Estimates from a network trained on simulations for possibly hypothetical materials (not first-principles results).

[ML-r2SCAN on a learned potential's paths] VPd6Tl in Fm-3m, Pd migration by the vacancy mechanism, path: the easiest: E_mig = 0.87 eV
[ML-r2SCAN+U] Li5 Ni3 O10 Zr2 in P1̄, no. 2: effective mass of holes = 3.4 m_0
[an ML model of a learned potential] melt-quenched amorphous Te₆₀Sb₁₈Si₁₂Se₁₀: volumetric mass density = 5.18 g/cm3
[ML-r2SCAN+rVV10 with HSE06 band edges] P63/mmc MoSe2(0001) on P21/c TaON(100): valence-band edge of MoSe₂ above that of TaON = 2.21 eV
[ML-r2SCAN+U] Co1 Hf1 O12 S3 in R3c, no. 161: electron effective mass = 21.1 m_0
[ML-DFT (r2SCAN)] RaSrN4 in C2: bare plasma frequency ω_pl = 2.38 eV
[ML-DFT (r2SCAN)] Ag1 O6 Te1 V1 in P3̄1c, no. 163, at a temperature of 300 K: phonon thermal conductivity of the isotopically pure crystal = 2.44 W m-1 K-1
[ML-DFT (r2SCAN)] Sr2GeS4 in Pnma: high-frequency dielectric constant ε_∞ = 4.09
[ML-DD-RSH-CAM] SrVTeO6 in P312, Te on V's site (remark: further charges may be stable): charge-state transition level (0/-) referenced to the VBM = 3.71 eV
[ML-HSE06 + spin-orbit coupling] InP0.0625Sb0.9375/Cd0.5625Mg0.4375Te on CdTe(110) (remark: this method failed a lab check): valence-band edge of InP₀.₀₆₂₅Sb₀.₉₃₇₅ above that of Cd₀.₅₆₂₅Mg₀.₄₃₇₅Te = 1.02 eV
[ML-DFT (r2SCAN)] N6 O1 Sc6 Zr2 in Fm3̄m, no. 225: predicted band gap E_g = 0.00 eV
[ML-r2SCAN+U] Ni16TiSi15O48 in P1: predicted band gap E_g = 3.48 eV
[ML-DFT (r2SCAN)] Mg3 Ni2 S5 in Cmcm, no. 63: predicted band gap E_g = 0.47 eV
[ML-DFT (r2SCAN)] F6 Ga1 Hg1 in Fm3̄m, no. 225: bare plasma frequency ω_pl = 1.89 eV
[ML-DFT (r2SCAN)] amorphous Mn56P15Sc14Co15 (remark: a learned potential made the glass): formation energy per atom (E_form) = -0.21 eV atom⁻¹
[ML-DFT (r2SCAN)] Ca3 N6 U1 W2 in C2/m, no. 12: bare plasma frequency ω_pl = 1.65 eV